## HgZn3O4 (Pm), (11-1) surface
ML-r2SCAN meta-GGA results
ionization potential: 5.9 eV

## HoBaLi₃O₄ (P4̄2m, tetragonal), (001) face
ML-r2SCAN meta-GGA results
remark: 4f levels left out
ionization potential: 3.1 eV

## Ca2MgP2 (Cmc21), (130) surface
ML-r²SCAN+rVV10 results
ionization potential: 3.7 eV

## Tl₁₀Zr₃Hf₂O₁₅ (Pnma, orthorhombic), (120) face
ML-r2SCAN meta-GGA results
ionization potential: 4.8 eV

## phosphorus dioxide fluoride (P2₁2₁2₁, orthorhombic), (012) face
ML-r2SCAN meta-GGA results
ionization potential: 9.3 eV

## Tl₃GeTe₃ (C2/c, monoclinic), (201) face
ML-r2SCAN meta-GGA results
ionization potential: 4.6 eV

## Pb₂Na₂S₃ (R3̄m, rhombohedral), (0001) face
ML-r²SCAN+rVV10 results
ionization potential: 3.0 eV

## DyTlTe₂ (R3̄m, rhombohedral), (101̄4) face
ML-r2SCAN meta-GGA results
remark: 4f levels left out
ionization potential: 4.4 eV